According to ML-r2SCAN with hybrid band edges, 1L MoSe2 with an a-Y0.6Ti0.4O1.7 overlayer (remark: a learned potential made the glass; this method failed a lab check) has a conduction band offset (insulator minus the semiconductor) of 2.06 eV. According to ML-r2SCAN with hybrid band edges, SiGe3 with an a-Al0.5Zr0.5O1.27N0.32 overlayer (remark: a learned potential made the glass; this method failed a lab check) has a conduction band offset (insulator minus the semiconductor) of 1.68 eV. According to ML-r2SCAN with hybrid band edges, GaSb with an a-Zn0.6Dy0.4O0.87N0.22 overlayer (remark: a learned potential made the glass; this method failed a lab check; 4f levels left out) has a conduction band offset (insulator minus the semiconductor) of 0.71 eV. At the ML-r2SCAN with hybrid band edges level, 4H-SiC with an a-Pr0.8Nb0.2O1.7 overlayer (remark: a learned potential made the glass; this method failed a lab check; 4f levels left out) shows a conduction band offset (insulator minus the semiconductor) of -0.03 eV. According to ML-r2SCAN with hybrid band edges, GaN with an a-La0.6Ga0.4O1.5 overlayer (remark: a learned potential made the glass; this method failed a lab check) has a conduction band offset (insulator minus the semiconductor) of 1.44 eV. According to ML-r2SCAN with hybrid band edges, 1L WSe2 with an a-Y0.7Si0.3O1.65 overlayer (remark: a learned potential made the glass; this method failed a lab check) has a conduction band offset (insulator minus the semiconductor) of 2.52 eV. According to ML-r2SCAN with hybrid band edges, GaN with an a-V0.6Ga0.4O2.1 overlayer (remark: a learned potential made the glass; this method failed a lab check) has a conduction band offset (insulator minus the semiconductor) of 1.01 eV. According to ML-r2SCAN with hybrid band edges, amorphous GaPO4 on 4H-SiC (remark: a learned potential made the glass; this method failed a lab check) has a conduction band offset (insulator minus the semiconductor) of 1.90 eV. According to ML-r2SCAN with hybrid band edges, 4H-SiC with an a-Mg0.8Si0.2O1.2 overlayer (remark: a learned potential made the glass; this method failed a lab check) has a conduction band offset (insulator minus the semiconductor) of 0.67 eV. At the ML-r2SCAN with hybrid band edges level, 4H-SiC with an a-Pr0.5Si0.5O1.07N0.46 overlayer (remark: a learned potential made the glass; this method failed a lab check; 4f levels left out) shows a conduction band offset (insulator minus the semiconductor) of 1.13 eV. According to ML-r2SCAN with hybrid band edges, 1L WS2 with an a-Al0.7Ga0.3O1.5 overlayer (remark: a learned potential made the glass; this method failed a lab check) has a conduction band offset (insulator minus the semiconductor) of 0.96 eV. At the ML-r2SCAN with hybrid band edges level, GaN with an a-Nb0.6Hf0.4O1.4N0.6 overlayer (remark: a learned potential made the glass; this method failed a lab check) shows a conduction band offset (insulator minus the semiconductor) of 0.24 eV. At the ML-r2SCAN with hybrid band edges level, amorphous BeSe on 4H-SiC (remark: a learned potential made the glass; this method failed a lab check) shows a conduction band offset (insulator minus the semiconductor) of 0.96 eV. At the ML-r2SCAN with hybrid band edges level, 4H-SiC with an a-La0.9Mg0.1O1.24N0.14 overlayer (remark: a learned potential made the glass; this method failed a lab check) shows a conduction band offset (insulator minus the semiconductor) of -0.02 eV. According to ML-r2SCAN with hybrid band edges, 1L MoS2 with an a-Cd0.9Ti0.1O1.1 overlayer (remark: a learned potential made the glass; this method failed a lab check) has a conduction band offset (insulator minus the semiconductor) of -0.06 eV. At the ML-r2SCAN with hybrid band edges level, InAs with an a-Sm2O3 overlayer (remark: a learned potential made the glass; this method failed a lab check; 4f levels left out) shows a conduction band offset (insulator minus the semiconductor) of 2.89 eV.